Machine-learning estimates, not calculations

When the C_S–Li_Mo center in 2H-MoS2 (P63/mmc) is calculated with ML-predicted HSE06 (remark: shallow levels aren't counted), the transition level above valence band (+1/0) is 0.14 eV.

When the Fe_i–Ga_i center in wurtzite GaN is calculated with ML-predicted HSE06 (remark: shallow levels aren't counted), the transition level above valence band (+3/+2) is 1.77 eV.

When the As_La–In_Al center in rhombohedral LaAlO3 (R-3c) is calculated with ML-HSE06 (remark: shallow levels aren't counted), the transition level above valence band (+3/+2) is 0.11 eV.

We ran estimated HSE06 on the Te_O–Zr_Hf center in m-HfO2 and found that its binding energy (positive if they attract) (between neutral defects) is 0.16 eV.

We ran ML-predicted HSE06 on the Li_i–Mn_i center in rutile GeO2 and found that its binding energy (positive if they attract) (between neutral defects) is 0.45 eV.

We ran estimated HSE06 on C on Ge's site next to interstitial Fe in diamond-cubic Ge (Fd-3m) (remark: shallow levels aren't counted) and found that its transition level above valence band (+1/0) is 0.47 eV.

We ran ML-HSE06 on the Br_O–F_O center in alpha-Al2O3 and found that its binding energy (positive if they attract) (Br_O(-1) + F_O(-1) → Br_O–F_O(-2)) is 1.43 eV.

When Cl migration by the vacancy mechanism in SiC (F-43m) (3C, on C's site, paired with a vacancy of C, charge +1) is calculated with ML-HSE06, the migration barrier is 4.4 eV.

We ran estimated HSE06 on the C_Sn–H_i center in rutile SnO2 (P42/mnm) and found that its binding energy (positive if they attract) (Fermi level at the valence band's top) is 0.88 eV.

We ran ML-estimated HSE06 on the Re_In–Te_P center in zincblende InP (F-43m) and found that its binding energy (positive if they attract) (Re_In(+1) + Te_P(+1) → Re_In–Te_P(+2)) is -0.17 eV.

We ran estimated r2SCAN on diffusion of interstitial Fe in wurtzite ZnO (charge state +3) and found that its migration barrier is 0.9 eV.

We ran ML-estimated HSE06 on the Ba_La–W_La center in hexagonal La2O3 (P-3m1) (remark: shallow levels aren't counted) and found that its transition level above valence band (-3/-4) is 4.96 eV.

When the Si_O–Cl_i center in monoclinic Ga2O3 is calculated with estimated HSE06 (remark: shallow levels aren't counted), the transition level above valence band (+3/+1) is 2.28 eV.

When the In_Al–Va_Al center in wurtzite AlN (P63mc) is calculated with estimated HSE06 (remark: shallow levels aren't counted), the transition level above valence band (-1/-2) is 2.43 eV.

When the Ti_Zr–Ni_i center in monoclinic ZrO2 is calculated with surrogate HSE06, the binding energy (positive if they attract) (Ti_Zr(0) + Ni_i(+3) → Ti_Zr–Ni_i(+3)) is 0.43 eV.

We ran ML-HSE06 on the O_Si–N_i center in Si-I (remark: shallow levels aren't counted) and found that its transition level below conduction band (+1/0) is 0.47 eV.